# Approximate values from a learned model for possibly hypothetical materials

According to an ML model of the study of a defect (r2SCAN, against HSE06's band edges), a magnesium interstitial in InSbSe₃ (C2/m) (remark: further charges may be stable) has a defect formation energy (DFE) with E_F at the center of the band gap, under defect-favoring growth conditions of 0.6 eV. According to ML-r2SCAN, a neutral vacancy on the indium sublattice in LiRuIn₂ (Fm-3m) (indium chemical potential at its upper limit) has a ΔE_f of 1.3 eV. At the ML-r2SCAN+rVV10 level, Pd₂Co₃ (P-3m1) shows a compression modulus of 201 GPa. According to ML-r2SCAN, IrPd₃In₄ (P4/mmm) has a ΔH_f of -0.5 eV atom⁻¹. At the ML-r2SCAN with HSE06's shift level, melt-quenched amorphous Sb₃₉S₆₁ (at.%) (remark: a learned potential made the glass; this method failed a lab check) shows a predicted Tauc gap energy E_T of 1.9 eV. At the ML-HSE06 level, RaZn(CO₃)₂ (R-3c) shows a predicted E_gap of 5.7 eV. According to ML-r2SCAN+D4, the Ta₂Te(001) surface (P4/ncc) has an E_vac − E_F of 3.8 eV. According to ML-DD-RSH-CAM, a magnesium antisite on the lithium site in Li₄MgIn₂GeTe₄Se₄ (P-42m) (remark: further charges may be stable) has an ε(−/0) − E_v of 2.2 eV. According to ML-r2SCAN with HSE06's shift, amorphous Si78P12Ba10 oxynitride with 35% N (remark: a learned potential made the glass; this method failed a lab check) has a predicted Tauc gap energy E_T of 5.3 eV. At the ML-r2SCAN+rVV10 level, melt-quenched amorphous SiO₂–Y₂O₃–Al₂O₃ (80.2 mol% SiO₂, 13.2 mol% Y₂O₃, 6.6 mol% Al₂O₃) (remark: a learned potential made the glass) shows a ρ of 3.0 g/cm³. According to ML-r2SCAN+rVV10, amorphous Bi62Al38 oxide (remark: a learned potential made the glass) has a ρ of 7.0 g/cm³. At the ML-r2SCAN+U level, Ba₃CoIrO₆ (C2/c) (remark: without LO-TO splitting) shows a highest optical phonon frequency at Γ of 625 cm-1.